compound; space group; system; theory; remark; result
RuAl(110) on YF3(111) (β-YF3 structure); -; -; ML-r2SCAN+rVV10 with HSE06 band edges; -; n-type Schottky barrier height 3.97 eV
Ba4Al6O13; I-43m, cubic; vacant O site; ML-HSE; further charges may be stable; (1+/0) defect level above the top of the valence band 3.61 eV
glassy 85.1TiO2·14.9La2O3; -; -; ML-r2SCAN+rVV10; a learned potential made the glass; formation energy per atom -3.49 eV per atom
CaUZn3TeO9; P-1; Te and Zn on each other's sites, charge: 0; ML-r2SCAN+rVV10; -; formation energy of a pair of neighbouring anti-site defects 2.27 eV